trigonal PtBaTeO₆ in P312 by ML-r²SCAN shifted to the HSE06 gap => efficiency of an ideal solar cell 0.5 μm thick by direct absorption 0.0 %
triclinic C₁₀H₈Cl₄N₂Mn in P1̄ by ML-r²SCAN+rVV10 shifted to the HSE06 gap => efficiency of an ideal solar cell 0.5 μm thick by direct absorption 1.8 %